Machine-learning estimates, not calculations

P6/mmm HfB2(10-11) deposited on Im-3m W(100); estimated r²SCAN+rVV10; work of separation: 4.9 J/m²
P4/nmm BiOI(001) deposited on F-43m InSb(100); estimated r²SCAN+rVV10; work of separation: 0.2 J/m²
Ga(010)/TaN-terminated Ta2N(10−11) interface; estimated r²SCAN+rVV10 (remark: this method has passed no lab check, and failed one on pairs that react); work of separation: 2.3 J/m²
Fm-3m PtIn2(110) deposited on R-3m Sr3V2O8(01-12); estimated r²SCAN+rVV10 (remark: this method failed a lab check: work of separation); work of separation: 0.7 J/m²
Fm-3m GdSb(100) deposited on P4132 Nb3Al2C(100); estimated r²SCAN+rVV10; work of separation: 2.5 J/m²
Fd-3m YNi2(100) on Pm-3m FeNi3(110); estimated r²SCAN+rVV10; work of separation: 3.8 J/m²
Fm-3m VN(100) on P63/mmc MoSe2(0001); estimated r²SCAN+rVV10 (remark: this method failed a lab check: work of separation); work of separation: 0.6 J/m²
NiAl(110)/LiTaO3(10−10) interface; estimated r²SCAN+rVV10 (remark: this method failed a lab check: a work of adhesion's change between two substrates); work of separation: 1 J/m²
Fm-3m NbN(100) deposited on P42/mnm GeO2(100); estimated r²SCAN+rVV10 (remark: this method failed a lab check: work of separation); work of separation: 1.9 J/m²
Fm-3m Co2MnGe(111) deposited on P42/mnm SnO2(110); estimated r²SCAN+rVV10 (remark: this method failed a lab check: work of separation); work of separation: 2 J/m²
Sb(0001)/TiSi(001) interface; estimated r²SCAN+rVV10 (remark: this method has passed no lab check, and failed one on pairs that react); work of separation: 1 J/m²
Fd-3m Bi2Ru2O7(110) deposited on Fm-3m Ni(100); estimated r²SCAN+rVV10; work of separation: 2.5 J/m²
K(110)/Mo2N(001) interface; estimated r²SCAN+rVV10 (remark: this method has passed no lab check, and failed one on pairs that react); work of separation: 0.8 J/m²
Pm-3m VTc(100) deposited on F-43m InSb(100); estimated r²SCAN+rVV10 (remark: this method failed a lab check: work of separation); work of separation: 3 J/m²
I4/mcm Mo5Ge3(100) deposited on P2/c ScNbO4(010); estimated r²SCAN+rVV10 (remark: this method failed a lab check: work of separation); work of separation: 1.3 J/m²
Ru(0001)/Mo-terminated MoB2(0001) interface; estimated r²SCAN+rVV10 (remark: this method has passed no lab check, and failed one on pairs that react); work of separation: 5.5 J/m²
I4/mmm TaNi2(001) deposited on P4/nmm ZrS(001); estimated r²SCAN+rVV10; work of separation: 2 J/m²
P63/mmc Cd(10-10) deposited on Fm-3m ErSb(100); estimated r²SCAN+rVV10; work of separation: 0.9 J/m²
P-6m2 MoP(0001) deposited on P63/mcm Y5Ge3(0001); estimated r²SCAN+rVV10; work of separation: 3.5 J/m²
Pm-3m MgAu(100) deposited on Cmcm TaB(010); estimated r²SCAN+rVV10; work of separation: 4 J/m²
Pm-3m LaMg(100) on Pm-3m YMg(110); estimated r²SCAN+rVV10; work of separation: 1.5 J/m²
Pm-3m Ca3PN(110) deposited on Pnnm InS(010); estimated r²SCAN+rVV10; work of separation: 1 J/m²
P4132 Mo3Al2C(100) deposited on Pa-3 MgTe2(100); estimated r²SCAN+rVV10 (remark: this method failed a lab check: work of separation); work of separation: 1.9 J/m²
Fm-3m ZrC(100) on P63/m Nb3S4(10-10); estimated r²SCAN+rVV10; work of separation: 1.8 J/m²